Formula, Space group, Functional, Crystal density [g/cc]
monoclinic Er30CsC15O6, "Cm, no. 8", ML-r2SCAN, 8.90
tetragonal AlSb3O9, "P4/nmm, no. 129", ML-r²SCAN+U, 6.01